Estimates for ideal, clean interfaces

[estimated r2SCAN+rVV10] Bi₂Ir₂O₇(111) [Fd3̄m] grown on BaTiF₆(112̄0) [R3̄m] (remark: this method failed a lab check: work of separation): ideal work of separation = 0.91 J/m²
[estimated r2SCAN+rVV10] LaZn₅(0001) [P6/mmm] grown on BiOCl(001) [P4/nmm] (remark: this method failed a lab check: work of separation): ideal work of separation = 0.5 J/m²